## intermetallic CaNi$_{2}$Pt$_{3}$ [P6/mmm, hexagonal]
ML-DFT-r2SCAN results
predicted band gap E$_{g}$: 0.00 eV

## amorphous S-Sb (45 at.% Sb, balance S)
ML-r²SCAN with HSE06's shift results
remark: a learned potential made the glass; this method failed a lab check
predicted optical band gap (Tauc): 1.46 eV

## intermetallic Sr$_{2}$AgAu$_{4}$Mo$_{3}$ [Imm2, orthorhombic]
ML-DFT-r2SCAN results
shear elastic modulus: 32.1 GPa

## CrH$_{2}$P$_{3}$O$_{10}$·2H$_{2}$O [P2/c, monoclinic]
ML-r²SCAN+rVV10 results
formation energy per atom: -1.87 eV atom⁻¹

## Au [P6$_{3}$/mmc, hexagonal], dilute Sn solute
ML-DFT-r2SCAN results
solution energy relative to the elemental solute: 0.08 eV

## intermetallic Ba$_{2}$Mo [C2/m, monoclinic]
ML-r²SCAN+rVV10 results
free-carrier plasma frequency: 1.88 eV

## Mo(110)/1L-ZrS$_{2}$ junction
ML-r²SCAN+rVV10 results
unrelaxed W$_{sep}$: 2.50 J m⁻²

## interface of In$_{0.125}$Ga$_{0.875}$As$_{0.9375}$P$_{0.0625}$ with GaAs$_{0.8125}$Sb$_{0.1875}$ grown on InP(001)
ML-HSE06 + SOC results
remark: this method failed a lab check
conduction band offset (GaAs$_{0.8125}$Sb$_{0.1875}$ relative to In$_{0.125}$Ga$_{0.875}$As$_{0.9375}$P$_{0.0625}$): 0.08 eV

## platinum selenide Pt$_{3}$Se$_{2}$ [P6$_{3}$/mcm, hexagonal]
ML-DFT-HSE06 results
predicted band gap E$_{g}$: 0.00 eV

## rubidium barium nickel oxide Rb$_{2}$Ba$_{2}$Ni$_{3}$O$_{9}$ [P$\bar{6}$m2, hexagonal], (20$\bar{2}$1) surface plane
ML-r²SCAN+rVV10 results
ionisation energy: 3.73 eV

## intermetallic InPt$_{2}$ [Pnma, orthorhombic]
ML-DFT-r2SCAN results
remark: without LO-TO splitting
highest phonon wavenumber at q = 0 (without LO–TO splitting): 192 1/cm

## cesium yttrium telluride CsYTe$_{2}$ [R$\bar{3}$m, rhombohedral], (10$\bar{1}$4) surface plane
ML-r²SCAN+rVV10 results
ionisation energy: 4.43 eV

## Y(10$\bar{1}$0)/1L-SnSe$_{2}$ junction
ML-r²SCAN+rVV10 results
unrelaxed W$_{sep}$: 7.53 J m⁻²

## amorphous SiYON (28.9 at.% Si, 5.9 at.% Y, 61.9 at.% O and 3.3 at.% N)
ML-DFT-r2SCAN results
remark: a learned potential made the glass
formation energy: -2.93 eV atom⁻¹

## crystalline TaYN$_{2}$/a-HfSiO$_{4}$ interface
ML-DFT-r2SCAN results
remark: a learned potential made the glass; this method failed a lab check
effective work function (EWF): 4.07 eV

## intermetallic In$_{2}$Zn (40$\bar{1}$) [C2/m, monoclinic]
ML-r²SCAN+rVV10 results
electron work function: 4.08 eV